Estimated by a model fitted to DFT

tetragonal Mo3B2(110) on a hexagonal MoP(10-11) substrate; ML-r2SCAN+rVV10; work of separation (WoS): 5.31 J/m2
Li(110)–KBr(001) (rock salt type) interface; ML-r2SCAN+rVV10 (remark: this method failed a lab check: a work of adhesion's change between two substrates); interfacial cleavage energy: 0.27 J/m2
P63/mmc Zr(0001) on Pca21 CoAsS(010); ML-r2SCAN+rVV10 (remark: this method failed a lab check: work of separation); work of separation (WoS): 3.46 J/m2
tetragonal MoSi2(001) on a tetragonal YB4(001) substrate; ML-r2SCAN+rVV10; work of separation (WoS): 3.11 J/m2
L21 Co2MnGe(110) on an orthorhombic PtSi(101) substrate; ML-r2SCAN+rVV10; work of separation (WoS): 3.25 J/m2
tetragonal Cu2CdGeSe4(001) on a tetragonal RbN3(112) substrate; ML-r2SCAN+rVV10; work of separation (WoS): 0.43 J/m2
Sb(0001) on CaWO4(112) (scheelite structure); ML-r2SCAN+rVV10 (remark: this method failed a lab check: a work of adhesion's change between two substrates); interfacial cleavage energy: 0.33 J/m2
tetragonal TiAlN2(001) [rock salt (100)] on a cubic LaMg2(100) substrate; ML-r2SCAN+rVV10; work of separation (WoS): 1.4 J/m2